Approximate values from a learned model for materials that may not exist (not first-principles results)

When ZnMoN2 (P6_3mc) is calculated with ML-DFT (r2SCAN), the bulk modulus of elasticity is 259 GPa.
When CaPbF6 (calcium hexafluoroplumbate) (Fm-3m) is calculated with ML-DFT (r2SCAN), the bulk modulus of elasticity is 58 GPa.
We ran ML-DFT (r2SCAN) on YSi9Bi2 (P4/mmm) and found that its bulk modulus of elasticity is 54 GPa.
We ran ML-DFT (r2SCAN) on VAl13 (C2/m) and found that its bulk modulus of elasticity is 89 GPa.
We ran ML-r²SCAN+rVV10 on CuAuMg2Te4 (I-4) and found that its bulk modulus of elasticity is 50 GPa.
We ran ML-DFT (r2SCAN) on CrSc4S4 (P4/mmm) and found that its bulk modulus of elasticity is 93 GPa.
When Y4RhSe3 (I4/mmm) is calculated with ML-DFT (r2SCAN), the bulk modulus of elasticity is 74 GPa.
We ran ML-DFT (r2SCAN) on BaSrTiIn9Fe (Amm2) and found that its bulk modulus of elasticity is 46 GPa.
We ran ML-DFT (r2SCAN) on In4S3 (P4_2/m) and found that its bulk modulus of elasticity is 30 GPa.
When CuCdAlSe3 (Cm) is calculated with ML-DFT (r2SCAN), the bulk modulus of elasticity is 63 GPa.
When PtAs2 (platinum diarsenide) (P4/nmm) is calculated with ML-DFT (r2SCAN), the bulk modulus of elasticity is 147 GPa.
When Sc3Ta2Pb2B8 (Immm) is calculated with ML-DFT (r2SCAN), the bulk modulus of elasticity is 115 GPa.